Output of a DFT surrogate for materials that may not exist:

We ran ML-r²SCAN with HSE06 band edges on a $\mathrm{Ac_{i}}$ center in BaAc$_{2}$O$_{4}$ (R$\bar{3}$m, #166) (in the growth that favours it most) (remark: further charges may be stable) and found that its formation energy with Fermi level in mid gap is 0.69 eV. When a $\mathrm{F_{O}}$ center in boron arsenate (P3$_{1}$21, #152) (in the growth that favours it most) is calculated with ML-r²SCAN with HSE06 band edges (remark: further charges may be stable), the formation energy with Fermi level in mid gap is 1.50 eV. When In on Ge's site in GeSe2 (Fdd2) is calculated with an ML model of the study of a defect (r²SCAN+rVV10, against HSE06's band edges, with one trapped carrier's self-interaction removed) (remark: further charges may be stable), the defect's formation energy in mid-gap, under the growth that favours it is 0.53 eV. We ran ML-r²SCAN with HSE06 band edges on a $\mathrm{H_{i}}$ center in zinc metavanadate (C2/m, #12) (in the growth that favours it most) (remark: further charges may be stable) and found that its formation energy with Fermi level in mid gap is -0.19 eV. When a $\mathrm{Ba_{i}}$ center in BaSrCu$_{2}$S$_{3}$ (Pmmm, #47) (in the growth that favours it most) is calculated with ML-r²SCAN with HSE06 band edges (remark: further charges may be stable), the formation energy with Fermi level in mid gap is 5.61 eV. We ran ML-r²SCAN+rVV10 with HSE06 band edges on Ga on S's site in AgGaS2 (I-42d) (in the growth that favours it most) (remark: further charges may be stable) and found that its formation energy with Fermi level in mid gap is 2.68 eV. We ran an ML model of the study of a defect (r²SCAN+rVV10, against HSE06's band edges) on a $\mathrm{P_{S}}$ center in ordered GeSe$_{0.25}$S$_{0.75}$ (P$\bar{1}$, #2) (remark: further charges may be stable) and found that its defect's formation energy in mid-gap, under the growth that favours it is 0.48 eV. We ran ML-r²SCAN+rVV10 with HSE06 band edges on a $\mathrm{Ru_{Ga}}$ center in ordered Ga$_{0.2}$Al$_{0.8}$Sb (Imm2, #44) (in the growth that favours it most) (remark: further charges may be stable) and found that its formation energy with Fermi level in mid gap is 2.47 eV. When a $\mathrm{Ba_{i}}$ center in barium sulfate (Cmcm, #63) (in the growth that favours it most) is calculated with ML-r²SCAN with HSE06 band edges (remark: further charges may be stable), the formation energy with Fermi level in mid gap is 4.36 eV. We ran ML-r²SCAN+rVV10 with HSE06 band edges on a $\mathrm{V_{Te}}$ center in BaAl$_{2}$Te$_{4}$ (P4/nbm, #125) (in the growth that favours it most) (remark: further charges may be stable) and found that its formation energy with Fermi level in mid gap is 2.02 eV. We ran ML-r²SCAN with HSE06 band edges on a $\mathrm{Co_{Ge}}$ center in lead tetragermanate (Pmmn, #59) (in the growth that favours it most) (remark: further charges may be stable) and found that its formation energy with Fermi level in mid gap is 1.03 eV. When Si on Te's site in GaTe (R3m) (in the growth that favours it most) is calculated with ML-r²SCAN+rVV10 with HSE06 band edges (remark: further charges may be stable), the formation energy with Fermi level in mid gap is 1.27 eV. We ran ML-r²SCAN+rVV10 with HSE06 band edges on a $\mathrm{N_{O}}$ center in germanium monoxide (Pbcm, #57) (in the growth that favours it most) (remark: further charges may be stable) and found that its formation energy with Fermi level in mid gap is 1.08 eV. We ran an ML model of the study of a defect (r²SCAN+rVV10, against HSE06's band edges) on a $\mathrm{Te_{As}}$ center in GeAs$_{2}$Se$_{4}$ (R$\bar{3}$m, #166) (remark: further charges may be stable) and found that its defect's formation energy in mid-gap, under the growth that favours it is 0.47 eV. We ran an ML model of the study of a defect (r²SCAN+rVV10, against HSE06's band edges) on a $\mathrm{Bi_{As}}$ center in LiAl$_{2}$AsS$_{2}$ (I$\bar{4}$m2, #119) (remark: further charges may be stable) and found that its defect's formation energy in mid-gap, under the growth that favours it is 1.23 eV. We ran ML-r²SCAN with HSE06 band edges on interstitial I in Na2PtSe2 (Cmc21) (in the growth that favours it most) (remark: further charges may be stable) and found that its formation energy with Fermi level in mid gap is 2.71 eV.